Estimates for ideal, clean interfaces

[ML-estimated r2SCAN+rVV10] GaN(110) [F-43m]/CaF2(110) [Fm-3m] interface: separation work = 0.8 J/m^2
[ML-estimated r2SCAN+rVV10] Ca2SnO4(111) [Pbam]/TlInSe2(211) [I4/mcm] interface: separation work = 0.9 J/m^2
[ML-estimated r2SCAN+rVV10] Cu2CdGeTe4(001) [I-42m]/Cs2GeF6(110) [Fm-3m] interface: separation work = 0.2 J/m^2
[ML-estimated r2SCAN+rVV10] Fm-3m Pd(111) on Cmcm CsCuO(100) (remark: this method failed a lab check: work of separation): separation work = 1.2 J/m^2
[ML-estimated r2SCAN+rVV10] Mn5Ge3(10-10) [P6_3/mcm]/Pd3Sn(111) [Pm-3m] interface: separation work = 2.5 J/m^2
[ML-estimated r2SCAN+rVV10] Fm-3m ZrO2(110) on F-43m AgI(110): separation work = 0.6 J/m^2
[ML-estimated r2SCAN+rVV10] Cmcm ZrSi2(010) on Pna21 MgSiN2(010) (remark: this method failed a lab check: work of separation): separation work = 2.9 J/m^2
[ML-estimated r2SCAN+rVV10] Fddd Sc2S3(001) on Fm-3m CaF2(110): separation work = 0.9 J/m^2